Estimates for ideal, clean interfaces

Ti2Se(100) with a Ti5Si3(10-10) overlayer; ML-r2SCAN+rVV10; work of separation 3.34 J/m²
Fm-3m PtIn2(111) on Fd-3m ZrMo2(100); ML-r2SCAN+rVV10; work of separation 3.14 J/m²
Im-3m K(100) on Pm-3m RuAl(111); ML-r2SCAN+rVV10; work of separation 1.46 J/m²
C2/m TaSb2(20-1) on P6/mmm TaB2(10-11); ML-r2SCAN+rVV10; work of separation 1.51 J/m²
I4/mmm WSi2(001) on P213 CoSi(110); ML-r2SCAN+rVV10; work of separation 3.06 J/m²
BaO(100) with a SrRuO3(010) overlayer; ML-r2SCAN+rVV10 (remark: this method failed a lab check: work of separation); work of separation 3.13 J/m²
LaGaO3(001) with a BiFeO3(11-20) overlayer; ML-r2SCAN+rVV10; work of separation 2.88 J/m²
K(110) with a Nb5Se4(110) overlayer; ML-r2SCAN+rVV10; work of separation 0.63 J/m²
P-62m TaN(10-10) on Cmcm ScSi(111); ML-r2SCAN+rVV10; work of separation 3.11 J/m²
Im-3m Mo(111) on R-3m Sb2Te3(0001); ML-r2SCAN+rVV10 (remark: this method failed a lab check: work of separation); work of separation 2.33 J/m²
Be(0001) with an Ac(110) overlayer; ML-r2SCAN+rVV10; work of separation 2.05 J/m²
SrMg(100) with a PrMg(100) overlayer; ML-r2SCAN+rVV10; work of separation 1.33 J/m²